* film of Ti(0001) [P63/mmc] on MgV2O6(001) [C2/m]: ML-r²SCAN+rVV10 with HSE06 band edges (remark: this method failed a lab check) electron Schottky barrier 0.5 eV
* stack with Ho oxide between amorphous SiO2 and amorphous HfO2: ML-r2SCAN (remark: a learned potential made the glass; this method failed a lab check; the HfO2 is largely crystalline) threshold voltage shift -0.34 V
* MoCo8 (I4/mmm), (101) surface: ML-r2SCAN work function Φ 4.5 eV
* Pd(001) on YTaO4(−111) (M′-fergusonite structure): ML-r²SCAN+rVV10 (remark: this method failed a lab check) ideal work of separation 1.1 J/m^2
* CsAsO3 (Cmce), at 300 K: ML-r2SCAN isotope-pure lattice thermal conductivity (LTC) 0.9 W/(m·K)
* Pt2HfO6 (P-31m): ML-r2SCAN shear modulus 104 GPa
* C11H17NbO3S (P-1): ML-r²SCAN+rVV10 average electron effective mass 14 m_0
* V3RhO8 (P21/m): ML-r²SCAN, quasi-harmonic to first order r2SCAN-calculated average linear thermal expansivity at T = 300 K 6 10⁻⁶/K